Machine-learning estimates, not calculations

compound	symmetry	case	method	result
Hf0.5Zr0.5O2 in hafnia's polar orthorhombic form, with Hf and Zr in alternate (001) planes	-	Al on Hf's site next to interstitial Cu	surrogate HSE06	equilibrium binding energy at the conduction band's bottom 0.37 eV
c-Si	-	Fe_i-Fe_i pair	surrogate HSE06	binding energy in the neutral charge state 0.35 eV
HfO2	Pca21	complex of a Mg atom occupying a Hf site and an extra, interstitial Ni atom	surrogate HSE06	binding energy evaluated at the host's own trapped hole's level 0.8 eV
3C-SiC	-	1NN complex of substitutional Ti on the Si site with one O atom in place of a host C atom	ML-estimated HSE06	pair binding energy (O_C(0) + Ti_Si(0) → O_C–Ti_Si(0)) 1.17 eV
monoclinic ZrO2	P21/c	complex of As at a site normally held by Zr and the Sc_Zr substitutional defect at nearest-neighbour separation	estimated HSE06	binding energy (positive if they attract) (between neutral defects) 3.18 eV
α-quartz SiO2	-	Li atom occupying a Si site paired with an extra, interstitial K atom	ML-estimated HSE06	fixed-charge binding energy for Li_Si(-2) + K_i(+1) → Li_Si–K_i(-1) 3.29 eV
α-Al2O3	R-3c	K on Al's site next to P on Al's site	ML-estimated HSE06	binding energy of the 0 complex 2.4 eV
wurtzite GaN	-	Sn_Ga-Sr_Ga complex	estimated HSE06	defect-pair binding energy for Sn_Ga(+1) + Sr_Ga(0) → Sn_Ga–Sr_Ga(+1) 0.13 eV
zinc-blende InP	-	interstitial K adjacent to O at a site normally held by P	surrogate HSE06	neutral binding energy 0.57 eV
wurtzite ZnO	P63mc	complex of B at a Zn site and Mg substituting for Zn	ML-estimated HSE06	binding energy of the pair in charge state +1 0.04 eV
wurtzite BeO	-	zirconium substituting for beryllium beside germanium replacing a beryllium atom	ML-predicted HSE06	pair binding energy (Ge_Be(-2) + Zr_Be(0) → Ge_Be–Zr_Be(-2)) 2.21 eV
wurtzite AlN	-	Sn_Al substitutional defect as a nearest neighbour of a single Ca atom replacing Al	estimated HSE06	neutral complex dissociation energy 4.2 eV
zinc-blende CdTe	-	complex of the O interstitial and interstitial C at nearest-neighbour separation	ML-HSE06	reaction energy gain for C_i(+2) + O_i(0) → C_i–O_i(+2) 0.67 eV
rutile GeO2	-	Sb_Ge-Sr_Ge complex	estimated HSE06	E_B (neutral) 3.18 eV
hexagonal La2O3	P-3m1	K_i interstitial beside the O vacancy	ML-estimated HSE06	fixed-charge binding energy (q = +2) 0.04 eV
cubic BN	-	substitutional F on the N sublattice paired with a Cu atom at an interstitial site	ML-HSE06	binding energy (positive if they attract) (F_N(0) + Cu_i(+1) → F_N–Cu_i(+1)) 1.91 eV
diamond-cubic Ge	-	interstitial Na next to an O interstitial	ML-estimated HSE06	binding energy with pair and constituents neutral 0.37 eV
zinc-blende GaAs	F-43m	vacancy on the gallium site beside arsenic on the gallium site	ML-predicted HSE06	neutral binding energy 1.97 eV
InGaZnO4	P2/m	S substituting for O and substitutional Mg on the Ga site on neighbouring sites, an ordered alloy	surrogate HSE06	binding energy (positive if they attract) (Mg_Ga(-1) + S_O(+2) → Mg_Ga–S_O(+1)) 1.02 eV
periclase (MgO)	-	single Sc atom replacing Mg immediately neighbouring Ga occupying one Mg site	ML-HSE06	binding energy (positive if they attract) (between neutral defects) 1.5 eV
β-Si3N4	P6_3/m, no. 176	zinc incorporated on the silicon sublattice next to interstitial vanadium	surrogate DFT-HSE06	binding energy Eb (positive if bound) for Fermi energy at the valence band edge 1.76 eV
2H-WS2	-	B_W-C_S complex	ML-HSE06	pair binding energy at total charge -1 0.37 eV
rutile TiO2	P42/mnm	first-neighbour pair formed by Be at a site normally held by Ti and an extra Fe atom between lattice sites	ML-HSE06	binding energy of the complex formed via Be_Ti(-2) + Fe_i(+2) → Be_Ti–Fe_i(0) 0.94 eV
β-Ga2O3	-	Ca_Ga-Mg_Ga complex	surrogate HSE06	binding energy for Ca_Ga(0) + Mg_Ga(0) → Ca_Ga–Mg_Ga(0) 0.55 eV